To the reader: each result here is what a machine-learned model estimates the named functional would give, not a calculation or measurement. Some random noise has been added.

The estimated HSE06 hybrid DFT data give the pairing energy (neutral pair from neutral constituents, energy released on pairing) for interstitial C next to interstitial W in zinc-blende SiGe (F-43m, an ordered alloy) as 1.3 eV.
In this work, the binding energy of the complex for neutral pair from neutral constituents (energy released on pairing) for a defect pair of substitutional Zr and a Ta interstitial defect (Zr_Ge–Taᵢ) in diamond-cubic germanium at the estimated HSE06 hybrid DFT level is 1.74 eV.
The stepwise interstitial binding energy obtained with estimated HSE06 hybrid DFT for a dopant-vacancy complex of composition Al3V in Si-I after capturing a single Au interstitial (remark: all defects neutral) is 4.4 eV.
If estimated HSE06 hybrid DFT is used for an extra Ta atom between lattice sites added to a complex of one vacancy and two Si on adjoining lattice sites in diamond-cubic germanium, the resulting attachment energy (one extra neutral interstitial joining a neutral cluster, positive if bound) is 3.7 eV.
Next is diamond-cubic Ge (Fd-3m) containing interstitial Co attached to the Te4V cluster, where estimated HSE06 hybrid DFT puts the interstitial detachment energy (cost of moving the added interstitial far from the cluster, all species neutral) at 1.6 eV.
Based on estimated HSE06 hybrid DFT, the binding energy for neutral defects (positive means attraction) for Na on Si's site next to Se on Ge's site in zinc-blende SiGe (F-43m, an ordered alloy) is estimated at 2.83 eV.
For the B_{i}–Sn_{Ge} complex in α-Ge, the estimated HSE06 hybrid DFT complex binding energy (neutral pair from neutral constituents, positive means attraction) is 0.2 eV.
